Machine-learning estimates, not calculations

Task: estimate the ML-hybrid DFT (HSE06) result for La on Al's site next to Mo on Al's site in α-Al2O3 (R-3c).
Answer: binding energy of the complex (energy cost of separating the pair) for (La_Al–Mo_Al)^•• formed from La_Al^× + Mo_Al^•• 0.34 eV

Task: estimate the surrogate hybrid DFT (HSE06) result for the (Mg_B–V_B) defect complex in zinc blende BN (remark: shallow levels aren't counted).
Answer: (-/2-) double acceptor level above the valence band 2.88 eV

Q: What does ML-hybrid DFT (HSE06) give for the (Zr_Al–H_i) defect complex in zinc blende AlAs (remark: shallow levels aren't counted)?
A: The (2+/0) transition level above the valence band is 0.49 eV.

Q: What does ML-estimated hybrid DFT (HSE06) give for an interstitial H atom adjacent to an interstitial vanadium atom in baddeleyite-type HfO2?
A: The binding energy of the complex (energy cost of separating the pair) for neutral pair from neutral constituents is 2.4 eV.